Machine-learning estimates, not calculations

At the ML-estimated r²SCAN+rVV10 level, tetragonal Ta2Si(112) deposited on 3C-Ag(110) shows an interface separation energy of 2.59 J m⁻².
At the ML-estimated r²SCAN+rVV10 level, Pm-3m TmMg(110) on P-3m1 CaMg2As2(0001) (remark: this method failed a lab check: work of separation) shows an interface separation energy of 1.27 J m⁻².
At the ML-estimated r²SCAN+rVV10 level, orthorhombic VB(010) deposited on cubic RuSi(100) (remark: this method failed a lab check: work of separation) shows an interface separation energy of 4.78 J m⁻².
At the ML-estimated r²SCAN+rVV10 level, TaN(10-11) [P-6m2] deposited on hexagonal MoS2(0001) (remark: this method failed a lab check: work of separation) shows an interface separation energy of 1.87 J m⁻².
At the ML-estimated r²SCAN+rVV10 level, Pnma Ir2Si(100) on Pm-3m Ba3SnO(110) shows an interface separation energy of 2.21 J m⁻².
According to ML-estimated r²SCAN+rVV10, cubic YPt3(111) deposited on tetragonal Pd4S(100) has an interface separation energy of 3.43 J m⁻².
At the ML-estimated r²SCAN+rVV10 level, orthorhombic PtSi(100) deposited on hexagonal NbAu2(10-10) shows an interface separation energy of 4.15 J m⁻².
According to ML-estimated r²SCAN+rVV10, P6/mmm YbSi2(11-21) on Fm-3m Cu(100) has an interface separation energy of 2.52 J m⁻².
According to ML-estimated r²SCAN+rVV10, cubic LaSn3(111) deposited on tetragonal Pd4Se(100) has an interface separation energy of 3.04 J m⁻².
According to ML-estimated r²SCAN+rVV10, Ir(111) on TaN-terminated ε-Fe2N-structured Ta2N(10−11) (remark: this method has passed no lab check, and failed one on pairs that react) has a work of interfacial separation per unit area of 3.93 J m⁻².
At the ML-estimated r²SCAN+rVV10 level, monoclinic NbSb2(001) deposited on tetragonal Ti3Ge(101) shows an interface separation energy of 3.35 J m⁻².
At the ML-estimated r²SCAN+rVV10 level, C2/m TaSb2(10-1) on P21/m Pt6Si5(001) shows an interface separation energy of 1.76 J m⁻².
According to ML-estimated r²SCAN+rVV10, body-centered cubic Ta(110) deposited on orthorhombic P2O5(100) (remark: this method failed a lab check: work of separation) has an interface separation energy of 0.69 J m⁻².
According to ML-estimated r²SCAN+rVV10, B2 ThTe(110) deposited on rhombohedral KErTe2(10-14) (remark: this method failed a lab check: work of separation) has an interface separation energy of 0.86 J m⁻².
At the ML-estimated r²SCAN+rVV10 level, B35 CoSn(0001) deposited on hexagonal Sc2O2S(0001) (remark: this method failed a lab check: work of separation) shows an interface separation energy of 0.94 J m⁻².
According to ML-estimated r²SCAN+rVV10, cubic YMg(100) deposited on tetragonal Ba3SiO5(110) (remark: this method failed a lab check: work of separation) has an interface separation energy of 1.66 J m⁻².
At the ML-estimated r²SCAN+rVV10 level, orthorhombic Pd3S(110) deposited on face-centered cubic Pb(100) shows an interface separation energy of 2.12 J m⁻².
At the ML-estimated r²SCAN+rVV10 level, cubic BaZrO3(110) deposited on cubic Ca3SnO(110) shows an interface separation energy of 0.84 J m⁻².
At the ML-estimated r²SCAN+rVV10 level, orthorhombic Ag2SeO4(011) deposited on cubic Li2Se(110) shows an interface separation energy of 1.22 J m⁻².
According to ML-estimated r²SCAN+rVV10, R-3c Ni3C(01-12) on Pm-3m TmIn3(110) has an interface separation energy of 3.45 J m⁻².
According to ML-estimated r²SCAN+rVV10, orthorhombic Ni2Si(001) deposited on cubic PbF2(110) (remark: this method failed a lab check: work of separation) has an interface separation energy of 0.84 J m⁻².
According to ML-estimated r²SCAN+rVV10, orthorhombic YSi(001) deposited on CuAu-I-type MnPt(110) has an interface separation energy of 2.84 J m⁻².
According to ML-estimated r²SCAN+rVV10, tetragonal FePd(101) deposited on rhombohedral B13C2(01-15) has an interface separation energy of 3.47 J m⁻².
At the ML-estimated r²SCAN+rVV10 level, Fm-3m Al(110) on Pm-3n V3Sb(110) shows an interface separation energy of 4.8 J m⁻².